Surrogate-model predictions

Compound & Functional & Remark & Ideal work of separation [J/m^2] \\
\hline
Pb(111) on top of HfO$_{2}$($\bar{1}$11) (baddeleyite structure) & ML-estimated r2SCAN+rVV10 & this method failed a lab check: a work of adhesion's change between two substrates & 0.51 \\
Pd$_{7}$Se$_{2}$(001) deposited on Pd$_{3}$Te$_{2}$(010) & ML-estimated r2SCAN+rVV10 & - & 2.23 \\
YPt$_{3}$(100) deposited on Cr$_{3}$C$_{2}$(100) & ML-estimated r2SCAN+rVV10 & - & 4.83 \\
RhTe(10$\bar{1}$1) deposited on CaF$_{2}$(111) & ML-estimated r2SCAN+rVV10 & this method failed a lab check: work of separation & 0.47 \\
Nb$_{2}$B$_{3}$(010) deposited on InBr(010) & ML-estimated r2SCAN+rVV10 & this method failed a lab check: work of separation & 1.35 \\
ZrB$_{12}$(100) deposited on fcc Co(111) & ML-estimated r2SCAN+rVV10 & - & 4.46 \\
LiBr(100) deposited on cubic CdSe(100) & ML-estimated r2SCAN+rVV10 & - & 0.25 \\
Cu(100) deposited on MgPd(111) & ML-estimated r2SCAN+rVV10 & - & 2.81 \\
YMg(111) deposited on BaS(100) & ML-estimated r2SCAN+rVV10 & this method failed a lab check: work of separation & 1.07 \\
Cmcm SnSe(010) on I4/mmm Na2HgO2(001) & ML-estimated r2SCAN+rVV10 & - & 0.33 \\
BaF$_{2}$(111) deposited on MgI$_{2}$(0001) & ML-estimated r2SCAN+rVV10 & - & 0.25 \\
PdSi(101) deposited on Ba$_{3}$As$_{14}$(011) & ML-estimated r2SCAN+rVV10 & this method failed a lab check: work of separation & 0.64 \\
Os(0001) on top of CeO$_{2}$(111) (fluorite type) & ML-estimated r2SCAN+rVV10 & this method failed a lab check: a work of adhesion's change between two substrates & 2.07 \\
Ni(001) on top of CaMoO$_{4}$(001) (scheelite type) & ML-estimated r2SCAN+rVV10 & this method failed a lab check: a work of adhesion's change between two substrates & 1.31 \\
Cc Cu2GeS3(010) on Pnma GeS(001) & ML-estimated r2SCAN+rVV10 & - & 0.5 \\
P63/mmc Sr(0001) on P6/mmm YSi2(10-11) & ML-estimated r2SCAN+rVV10 & - & 1.48 \\
Cr$_{2}$AlC(0001) deposited on SnO$_{2}$(101) & ML-estimated r2SCAN+rVV10 & this method failed a lab check: work of separation & 3.8 \\
Al(111) deposited on UO$_{3}$(110) & ML-estimated r2SCAN+rVV10 & this method failed a lab check: work of separation & 1.73 \\
I4/mmm Mn2Au(110) on Fm-3m Ag(100) & ML-estimated r2SCAN+rVV10 & - & 2.09 \\
AuSn$_{4}$(010) deposited on NiGe(001) & ML-estimated r2SCAN+rVV10 & - & 1.48 \\
P-62m Pd2Si(10-10) on I4/m Nb5Se4(100) & ML-estimated r2SCAN+rVV10 & - & 1.07 \\
NiTe$_{2}$(0001) deposited on Pd$_{3}$P$_{2}$S$_{8}$(0001) & ML-estimated r2SCAN+rVV10 & this method failed a lab check: work of separation & 0.17 \\
Cr(100) deposited on TiO(20$\bar{1}$) & ML-estimated r2SCAN+rVV10 & - & 3.5 \\
P6/mmm YGa2(10-11) on P21/c LaTaO4(100) & ML-estimated r2SCAN+rVV10 & this method failed a lab check: work of separation & 1.26 \\
Ir(111) on IrO2(101) (rutile structure) & ML-estimated r2SCAN+rVV10 & this method has passed no lab check, and failed one on pairs that react & 2.78 \\
LaSe(100) deposited on Zr(10$\bar{1}$1) & ML-estimated r2SCAN+rVV10 & - & 1.76 \\
Pm-3n Nb3Au(111) on P42/nmc ZrO2(101) & ML-estimated r2SCAN+rVV10 & this method failed a lab check: work of separation & 2.24 \\
Nb$_{4}$O$_{5}$(100) deposited on CaZrO$_{3}$(001) & ML-estimated r2SCAN+rVV10 & this method failed a lab check: work of separation & 2.52 \\
Na$_{2}$PtO$_{2}$(011) deposited on GeSe(100) & ML-estimated r2SCAN+rVV10 & - & 0.52 \\
Zr$_{3}$Al$_{3}$C$_{5}$(0001) deposited on CaMg$_{2}$Sb$_{2}$(0001) & ML-estimated r2SCAN+rVV10 & this method failed a lab check: work of separation & 1.06 \\
Ta$_{2}$Ni(110) deposited on TbZn(100) & ML-estimated r2SCAN+rVV10 & - & 4.02 \\
Mg$_{2}$V$_{2}$O$_{7}$(001) deposited on Th$_{3}$N$_{4}$(0001) & ML-estimated r2SCAN+rVV10 & - & 1.42 \\